(110) mercury peroxide surface in C2/c, from the bulk band edges by ML-HSE → ionization potential 6.93 eV
(01-2) Lu4Zr3O12 surface in P-1, from the bulk band edges by ML-HSE → ionization potential 7.41 eV
(110) Bi2GaO2BrF4 surface in P-1, from the bulk band edges by ML-r2SCAN+rVV10 → ionization potential 7.07 eV
Ba3ZnRu2O9 in P63/mmc, (20-21) surface, from the bulk band edges by ML-HSE → ionization potential 5.69 eV